Estimates for ideal, clean interfaces

At the ML-r2SCAN+rVV10 level, TaN(10$\bar{1}$0) (P$\bar{6}$m2)/tetragonal BaTiO$_3$(100) (remark: this method failed a lab check: work of separation) shows a W$_{sep}$ of 1.98 J/m².